Machine-learning estimates for known or invented materials (not first-principles results)

| Compound | Symmetry | Functional | Remark | d ln M/d ln V |
|---|---|---|---|---|
| BEuMo2Rh4Sc2 | P-4m2 | ML-r2SCAN | - | 0.24 |
| Ag2CaMnO8V2 | P-3 | ML-r2SCAN+U | - | 0.04 |
| Er2EuTe4 | Pnma | ML-r2SCAN | 4f moments left out | 0.00 |
| CoMnRhTi | Pmmm | ML-r2SCAN | - | 0.63 |
| Ni2P2Pd3SrY6 | Fm-3m | ML-r2SCAN | - | 2.46 |
| TiVWCr | F-43m | ML-r2SCAN | - | 5.39 |
| CoYb5 | Cmmm | ML-r2SCAN | - | 1.14 |
| Pd2Se4V | Pbam | ML-r2SCAN | - | 0.79 |
| CGe2MnZr2 | P2 | ML-r2SCAN | - | 1.34 |
| Co5Ga3 | C2/c | ML-r2SCAN | - | 0.93 |
| BaMnO4 | Cm | ML-r2SCAN+U | - | 0.20 |
| CoF5Mg | C2/m | ML-r2SCAN+U | - | 0.04 |
| Al16Fe3Sc2Sr2 | I4/mmm | ML-r2SCAN | - | 2.58 |
| Ca2Co3H | R-3m | ML-r2SCAN | - | 0.67 |
| Ba2DyIrO6 | R3m | ML-r2SCAN | 4f moments left out | 0.12 |
| B2Ni4Ta | Cmmm | ML-r2SCAN | - | 7.54 |
| Na2SrMo2F13 | C2/c | ML-r2SCAN+U | - | 0.01 |
| Co4Si7V4 | P-3m1 | ML-r2SCAN | - | 6.98 |
| O12Ti2V3 | R-3c | ML-r2SCAN+U | - | 0.24 |
| Ir4O11 | Pmc2_1 | ML-r2SCAN+U | - | 3.21 |
| CoHf4Pt | I422 | ML-r2SCAN | - | 4.76 |
| FeNi2O8V2 | Cmce | ML-r2SCAN+U | - | 0.03 |
| AlCu3O6Sc2 | R-3c | ML-r2SCAN | - | 0.17 |
| B7Fe | Imm2 | ML-r2SCAN | - | 1.86 |
| C7GaLa5Ru4 | P-42m | ML-r2SCAN | - | 3.70 |
| Co6MnMo | Amm2 | ML-r2SCAN | - | 1.15 |
| As7Cr2Y5 | Ia-3 | ML-r2SCAN | - | 0.58 |
| MnNdOP | P4/nmm | ML-r2SCAN | 4f moments left out | 0.50 |
| B2CrHf2 | Cmmm | ML-r2SCAN | - | 2.36 |
| BaCuSeF | Pmmm | ML-r2SCAN | - | 0.23 |
| Gd3Ni4Sb8Ta3 | F-43m | ML-r2SCAN | - | 0.11 |
| Al2B2Ni3 | Cmmm | ML-r2SCAN | - | 2.77 |